Surrogate-model predictions

When Pm-3m LuPd(111) on P63/mmc Co(10-10) is calculated with ML-predicted r2SCAN+rVV10, the work of separation is 3.38 J/m2.